Estimates for ideal, clean interfaces

Task: estimate the ML-r2SCAN+rVV10 result for the ThP(100)/CsPbF3(100) interface (remark: this method failed a lab check: work of separation).
Answer: work of separation 1 J/m²